ML-r²SCAN shifted to the HSE06 gap gives BiNbO4 (space group I41md) a photon energy hν at the 10 per micron onset of direct absorption of 4.0 eV.

ML-r²SCAN shifted to the HSE06 gap predicts that Ac2NTeF (space group I-4m2) has a photon energy hν at the 10 per micron onset of direct absorption of 3.3 eV.